Rough figures, taken from calculations and perturbed at random.

According to approximate HSE06 + spin-orbit coupling, the E_seg (bulk → site) for sample 2 of silicon contacted by amorphous Co0.50Si0.50 with the Si atom at site 1 of plane 1 (adjacent to 1 Co and 3 Si) replaced by Sb equals about -1.31 eV.
Entry for the C dopant in a void of the amorphous Ti0.33Si0.67 contact layer on Si (sample 2, site 1, no neighboring atoms): approximate r2SCAN (VASP, relaxed) E_seg (bulk → site) = about 0.5 eV.
Estimated E_seg (bulk → site) for a substitutional antimony impurity at the a-Ti0.33(Si,Ge)0.67-on-Si0.5Ge0.5 contact (sample 4, atomic plane 5, Si site 1, first shell of 1 Ge and 3 Si) (approximate r2SCAN (VASP, relaxed, force limit: 0.015, k points: 4, spin orbit: False)): about -0.1 eV.
At the approximate HSE06 + spin-orbit coupling level, the E_seg (bulk → site) for a-Y0.33Si0.67/Si contact sample #4 with Si-site As in the film (site #3, neighbors 3 × Y, 3 × Si) is about -1.35 eV.
Checked the approximate r2SCAN (Ansatz, on VASP's structure, k points: 4) E_seg (bulk → site) for the Al_Si point defect in layer 1 of Si0.5Ge0.5/a-Ti0.33(Si,Ge)0.67 interface sample 2 (site 2, coordination environment: 1 Ti, 2 Ge, 2 Si) and got -0.41 eV.
Property: E_seg (bulk → site); system: C for Si in plane 3 (site 2, with 2 Ge and 2 Si as neighbours) at a contact of amorphous Ti0.62(Si,Ge)0.38 on Si0.5Ge0.5, sample 1; approximate HSE06 + spin-orbit coupling value: about -0.47 eV.
At the approximate HSE06 + spin-orbit coupling level, the E_seg (bulk → site) for a-Ti0.62Si0.38/Si contact sample #1 with Si-site As in the film (site #9, neighbors 7 × Ti, 1 × Si) is -1.2 eV.
Using approximate HSE06 + spin-orbit coupling, we find that the E_seg (bulk → site) for indium incorporated interstitially in an amorphous Ti0.50(Si,Ge)0.50 film contacting Si0.5Ge0.5 (site 3 of sample 17, with 4 titanium, 3 germanium and 3 silicon neighbors) is -1.92 eV.
The predicted E_seg (bulk → site) for substitutional In on Si site 4 of plane 3, with 4 Si nearest neighbors, in sample 17 of an amorphous Ti0.50Si0.50 contact to Si, using approximate r2SCAN (VASP, relaxed), is -1.76 eV.
The approximate r2SCAN (Ansatz, unrelaxed, k points: 2) number for the E_seg (bulk → site) of Ga for Si in the film (site 1, with 2 Ti and 4 Si as neighbours) at a contact of amorphous Ti0.50Si0.50 on Si, sample 6 is -0.76 eV.
In approximate HSE06 (VASP, unrelaxed), the E_seg (bulk → site) associated with Sb for Si in plane 3 (site 1, with 4 Si as neighbours) at a contact of amorphous Co0.50Si0.50 on Si, sample 2 is -0.83 eV.
In the approximate r2SCAN (VASP, relaxed) description of a substitutional antimony impurity at the a-Ti0.50(Si,Ge)0.50-on-Si0.5Ge0.5 contact (sample 7, atomic plane 3, Si site 1, first shell of 3 Ge and 1 Si), the E_seg (bulk → site) is about -0.46 eV.
Based on approximate HSE06 (VASP, unrelaxed, k points: 2), the E_seg (bulk → site) for P for Si in plane 1 (site 1, with 3 Ge and 1 Si as neighbours) at a contact of amorphous Ti0.50(Si,Ge)0.50 on Si0.5Ge0.5, sample 15 is estimated at about -0.6 eV.
Going by approximate r2SCAN (VASP, relaxed), the E_seg (bulk → site) for the amorphous Ti0.33(Si,Ge)0.67 contact to Si0.5Ge0.5 with Si replaced by B at film site 6 (sample 2, neighbouring atoms 6 Ti, 1 Ge and 1 Si) should be 0.35 eV.
The approximate r2SCAN (VASP, relaxed, force limit: 0.01) data give the E_seg (bulk → site) for Ga for Si in the film (site 1, with 4 Ti and 3 Si as neighbours) at a contact of amorphous Ti0.50Si0.50 on Si, sample 3 as about -0.49 eV.
For substitutional B on Si site 1 of plane 3, with 4 Si nearest neighbors, in sample 9 of an amorphous Ti0.50Si0.50 contact to Si, the E_seg (bulk → site) at the approximate r2SCAN (VASP, relaxed) level of theory is -0.96 eV.
We report the approximate HSE06 (Ansatz, unrelaxed, k points: 2) E_seg (bulk → site) for a-Co0.50Si0.50/Si contact sample #1 with Si-site As in the film (site #2, neighbors 4 × Co, 2 × Si) as about -0.17 eV.
